To the reader: each result here is what a machine-learned model estimates the named functional would give, not a calculation or measurement. Some random noise has been added.

Property: neutral-pair binding energy (positive when the pair is more stable than its separate neutral parts); system: the nearest-neighbour configuration of Ba substituting for Ge and interstitial Al in SiGe, ordered as zinc blende (the real alloy is random); ML-predicted HSE06 value: 2.93 eV.
The predicted relaxed separation energy per unit area for the W(110)/YAlO3(010) (orthorhombic perovskite structure) interface with 3.6 atoms/nm² of N (remark: not checked against measurements), using ML-predicted r2SCAN, is about 1.9 J/m².
As for the Ag(001)/β-gallia-type Ga2O3(100) interface with Mn impurities at 4.3e14 cm⁻² (remark: not checked against measurements), the work of separation (relaxed separated slabs minus the joined interface, per unit area, with the impurity on its preferred side) with ML-predicted r2SCAN comes out at 0.70 J/m².
Estimated relaxed work of separation (impurity left on the energetically preferred surface) for a film of Ir(111) on delafossite-type PtCoO2(01-12) with Al at 7.2 atoms per nm² at the interface (remark: not checked against measurements) (ML-predicted r2SCAN): about 2.73 J/m2.
Modelling the nearest-neighbour pair of one Si atom in place of a host O atom and Pd at an interstitial site in SnO (P4/nmm) with ML-predicted HSE06, one finds that the neutral binding energy (referenced to the two isolated neutral defects, positive if pairing is favoured) is about 1.0 eV.
As for one Zr atom in place of a host B atom and the W interstitial side by side in BN (P63/mmc), the binding energy (energy released when two neutral defects form a neutral pair) with ML-predicted HSE06 comes out at 1.7 eV.
[ML-predicted HSE06] The neutral-pair binding energy (positive when the pair is more stable than its separate neutral parts) for the 1NN complex of a vacant Ge site with P occupying one Ge site in GeO2 (P42/mnm) is 3.71 eV.
